Estimates, from a fitted model

ML-estimated atomic volume [Å³]:
CdTi₄H₆S₄O₂ [C2/c] is 12.80
CdSnBi₂O₆ is 14.37
Ca₂SbH₄F₁₃ is 11.76
Ni₆MgGe₆ is 13.47
Pr₅As₂O₁₀F is 15.39
NaCdSc2P3O12 is 12.68
NiH4C5Br2N is 14.26
Ni₂Cu₂Te₂H₂O₁₁ is 10.47
Ba₀.₉₆Gd₀.₀₄Ge₃ is 25.3
Au₂CdEr is 19.88
Ce3OCl3 [I4132] is 24.6
TiY₃Li₂H₉O₁₂ is 9.16
CaV2GeO8 is 12.53
CuAgHSO₅ is 11.27
Ga₂MgTe₄ is 31.2
Cd₇LaIr₈ is 18.03
potassium europium double molybdate is 15.12
Mo₅MnN₈H₆ is 9.03
Co4OF6 is 11.34